Estimates, from a fitted model

# ML-estimated atomic volume [Å³]; ML-estimated Debye temperature [K]
GdSnYb = 28.9, 208
KGd(GeS3)2 = 24.4, 233
C<sub>10</sub>H<sub>4</sub>SeCl<sub>2</sub> = 13.03, 224
Sr2CaZr2O7 = 14.16, 534
Na<sub>2</sub>O<sub>2</sub>Zn = 13.49, 415
ClCu<sub>3</sub>Te<sub>4</sub> = 25.6, 177
H6P2MoS2BrO = 15.08, 221
Ca<sub>2</sub>CdN<sub>2</sub>O<sub>2</sub> = 14.04, 397
Br<sub>3</sub>CI = 33.3, 119
RbSe<sub>3</sub>YZn = 28.4, 199
Li<sub>2</sub>NaP = 17.19, 525
I<sub>2</sub>N<sub>2</sub>O<sub>6</sub>S<sub>5</sub> = 20.4, 180
Ho<sub>2</sub>Rb<sub>4</sub>S<sub>9</sub>Si<sub>2</sub> = 27.1, 215
N<sub>2</sub>PdSr<sub>2</sub> = 18.59, 321
Li<sub>2</sub>SnF<sub>6</sub> (lithium hexafluorostannate) = 11.14, 413
AsO<sub>9</sub>Pr<sub>3</sub>Si = 13.43, 427
Nd3FSb5 = 26.4, 225
CuKPd<sub>2</sub>S<sub>4</sub> = 20.3, 239
FeScSn = 18.37, 335
Ag<sub>2</sub>N<sub>4</sub>O<sub>8</sub>Pd (space group Pna2<sub>1</sub>) = 13.42, 194
AsH8B4Cl = 11.74, 244
BrFe<sub>5</sub>H<sub>3</sub>N<sub>2</sub>O = 11.46, 341
CoCrF<sub>13</sub>Gd<sub>2</sub>Na<sub>2</sub> = 12.86, 360
Zn<sub>2</sub>H<sub>30</sub>C<sub>10</sub>B<sub>4</sub>Br<sub>8</sub>O = 12.62, 215
CsF<sub>11</sub>NiZr<sub>2</sub> = 15.96, 308
Na2SnH2C8Br4O6 (space group C2/c) = 17.27, 191
CrCs<sub>2</sub>F<sub>12</sub>Fe<sub>3</sub> = 15.54, 301
AsCdO<sub>3</sub> = 14.07, 323
CuOsNa4C4N2O4 = 15.56, 280
PbC6O3N4H4 (space group P21/c) = 11.75, 246
SrSeF = 21.4, 273
CaH<sub>8</sub>C<sub>2</sub>S<sub>2</sub>Cl<sub>2</sub>O<sub>4</sub> = 13.44, 254